Machine-learning estimates, not calculations

hexagonal LaGa2(0001) grown on cubic ScPt3(111) was studied in surrogate r2SCAN+rVV10, where its work of separation equals 3.18 J/m².
Within surrogate r2SCAN+rVV10, cubic Yb(111) grown on hexagonal Ta2AlC(0001) is found to have a work of separation of 3.03 J/m².
Within surrogate r2SCAN+rVV10, Fm-3m ThO2(111) on P213 RuSi(100) is found to have a work of separation of 1.39 J/m².
Within surrogate r2SCAN+rVV10, Au(111)/TiB(210) (remark: this method has passed no lab check, and failed one on pairs that react) is found to have a work of separation of 2.88 J/m².
Within surrogate r2SCAN+rVV10, Pm-3n Mo3Si(111) on P63/mmc MoSe2(0001) (remark: this method failed a lab check: work of separation) is found to have a work of separation of 1.42 J/m².
CuZn(110) on W2C(101) (ζ-Fe2N structure) was studied in surrogate r2SCAN+rVV10 (remark: this method has passed no lab check, and failed one on pairs that react), where its work of separation equals 3.05 J/m².
hexagonal Ru(10-11) grown on cementite-type Cr3C(001) was studied in surrogate r2SCAN+rVV10, where its work of separation equals 6.14 J/m².
kagome CoSn(10-10) grown on hexagonal Tc(10-10) was studied in surrogate r2SCAN+rVV10, where its work of separation equals 4.26 J/m².
Im-3m Nb(110) on I-42d AgAlTe2(110) was studied in surrogate r2SCAN+rVV10 (remark: this method failed a lab check: work of separation), where its work of separation equals 2.09 J/m².
Within surrogate r2SCAN+rVV10, cubic HfB12(111) grown on rhombohedral Ga2O3(10-11) (remark: this method failed a lab check: work of separation) is found to have a work of separation of 3.01 J/m².
Within surrogate r2SCAN+rVV10, Fm-3m NiSi2(111) on Cmc21 Si2N2O(010) (remark: this method failed a lab check: work of separation) is found to have a work of separation of 1.8 J/m².
Within surrogate r2SCAN+rVV10, trigonal SiO2(10-11) grown on cubic SrZrO3(110) is found to have a work of separation of 2.37 J/m².
rhombohedral Y6WO12(11-20) grown on trigonal ZrS2(0001) was studied in surrogate r2SCAN+rVV10, where its work of separation equals 0.48 J/m².
Within surrogate r2SCAN+rVV10, tetragonal NbP(001) grown on cubic TaC(100) is found to have a work of separation of 3.06 J/m².
Within surrogate r2SCAN+rVV10, hexagonal Sr(0001) grown on rhombohedral LaCuO2(11-20) (remark: this method failed a lab check: work of separation) is found to have a work of separation of 0.84 J/m².
Within surrogate r2SCAN+rVV10, tetragonal TiAlN2(001) [rock salt (100)] grown on cubic VH2(111) is found to have a work of separation of 2.12 J/m².